# ML estimates for known or invented materials

We ran ML-r²SCAN with hybrid band edges on amorphous HfO2 on AlGaAs2 (remark: a learned potential made the glass; this method failed a lab check) and found that its conduction-band offset ΔE$_c$ (insulator minus the semiconductor) is 1.3 eV.
When a single C ↔ S site swap in Al$_4$C$_2$TeS (space group I$\bar{4}$) (charge: 0) is calculated with ML-r2SCAN, the ΔE for site exchange of a nearby atom pair is 1.8 eV.
We ran ML-r2SCAN on PdCs$_2$Se$_8$ (space group I4$_1$/acd) and found that its low-frequency dielectric constant is 9.
We ran ML-r2SCAN on a solid solution of bismuth in tungsten at a temperature of 900 K and found that its Gibbs energy of GB segregation is -2.3 eV.
When Li$_2$Pt$_5$Te (space group I4mm) is calculated with ML-r2SCAN, the E$_{form}$ is -0.4 eV atom⁻¹.
When non-crystalline Te$_{0.62}$Ta$_{0.38}$O$_{1.333}$N$_{0.571}$ is calculated with an ML model of a learned potential, the ρ$_{mass}$ is 5.6 g/cm^3.
When the Pt$_3$Sn$_5$ (201) surface (space group Cmmm) is calculated with ML-r2SCAN, the surface formation energy is 0.6 J/m2.
When N on the Sb site in Bi$_3$SbO$_7$ (space group P$\bar{1}$) is calculated with ML-HSE06 (remark: further charges may be stable), the (0/-) defect level above the top of the valence band is 1.3 eV.
We ran ML-r²SCAN+rVV10 with HSE06 band edges on Fm-3m Ag(100) on P63/mmc MoSe2(0001) (remark: this method failed a lab check) and found that its electron barrier height is 0.4 eV.
We ran ML-r²SCAN+rVV10 on the IrSc (310) surface (space group Pm$\bar{3}$m) and found that its WF is 3.6 eV.
When a hexagonal NbN(10$\bar{1}$0)/WSe$_2$(0001) stack is calculated with ML-r²SCAN+rVV10 with HSE06 band edges (remark: this method failed a lab check), the electron barrier height is 1.5 eV.
We ran ML-r2SCAN on CeNaF$_5$ (space group I4$_1$/a) and found that its E$_{form}$ is -3.7 eV atom⁻¹.
When BiB$_{15}$Se$_{16}$ (space group Cm) is calculated with ML-DD-RSH-CAM with spin-orbit coupling, the estimated VBM–CBM gap is 1.8 eV.
We ran ML-r²SCAN+U on the (11-23) surface of Pb2HfO4 (space group R-3m) (from the bulk band edges) and found that its ionization potential is 5.2 eV.
When the Mo$_3$Ni/HfO$_2$ interface is calculated with ML-r2SCAN (remark: a learned potential made the glass; this method failed a lab check), the WF_eff is 3.9 eV.
When the interface of AlAs with Si$_{0.625}$Ge$_{0.375}$ (substrate: GaP(001)) is calculated with ML-HSE06+SOC (remark: this method failed a lab check), the valence band offset (first layer relative to the second layer) is -0.6 eV.
We ran ML-r²SCAN+rVV10 with HSE06 band edges on ilmenite-type CaSnO$_3$(0001) with a SnO$_2$(110) overlayer and found that its valence band offset (film relative to the substrate) is -2.3 eV.
We ran ML-r²SCAN with hybrid band edges on YO$_{0.91}$N$_{0.39}$ on 4H-SiC (remark: a learned potential made the glass; this method failed a lab check) and found that its conduction-band offset ΔE$_c$ (insulator minus the semiconductor) is -0.4 eV.
We ran an ML model of a dielectric-dependent hybrid+SOC on the interface of BaSnO$_3$ with AgNbO$_3$ (substrate: SrTiO$_3$(001)) (remark: this method failed a lab check) and found that its conduction band offset (second layer relative to the first layer) is -0.2 eV.
When interstitial Te in Cd2ZnTe3 (space group Imm2) is calculated with ML-HSE06 (remark: further charges may be stable), the (+/0) defect level above the top of the valence band is 0.3 eV.
When RuTcTa (space group Pnma) is calculated with ML-r²SCAN, quasi-harmonic to first order, the average linear CTE at 300 K (r2SCAN) is 6 ppm/°C.
When Ca3Cu6Sn3S8O4 (space group I-42m) is calculated with ML-r2SCAN (remark: without LO-TO splitting), the highest optical phonon frequency at Γ is 569 1/cm.
When V$_2$Zn$_2$O$_7$ (space group R$\bar{3}$) (at 300 K) is calculated with ML-r2SCAN, the k$_L$ (no isotope scattering) is 2.4 W/(m·K).
We ran ML-r2SCAN on a solid solution of sodium in silver at a temperature of 600 K and found that its Gibbs energy of GB segregation is -0.3 eV.
When Sc$_6$HfCaNO$_9$ (space group I$\bar{4}$2m) is calculated with ML-r2SCAN, the plasma energy ħω_p is 3.6 eV.
We ran ML-RPBE on the Sr$_2$OOs (10$\bar{1}$0) surface (space group P6$_3$/mmc) and found that its RPBE adsorption energy of H is -0.6 eV.
We ran ML-HSE06 on Zr3ThO8 (space group P2) and found that its estimated VBM–CBM gap is 5.8 eV.
We ran an ML model of the study of adsorption in HSE06 (starting from r²SCAN's structures) on the PtSe$_2$ (100) surface (space group Pa$\bar{3}$) and found that its HSE06 ΔE$_{ads}$(S) is 0.8 eV.
We ran ML-PBEsol on the Zr$_3$YN$_5$ (100) surface (space group Cmcm) and found that its ionization potential is 4.1 eV.
When the 1L WSe$_2$/Rh(111) interface is calculated with ML-r²SCAN+rVV10 with HSE06 band edges (remark: this method failed a lab check), the electron barrier height is 1.0 eV.
We ran ML-r²SCAN+U on the Cu$_3$GdO$_3$ (0001) surface (space group R$\bar{3}$c) (from the bulk band edges) and found that its ionization potential is 5.1 eV.
When the TcFe$_{23}$Sn$_8$Te$_{32}$ (201) surface (space group Cm) is calculated with ML-r²SCAN+rVV10, the surface formation energy is 0.4 J/m2.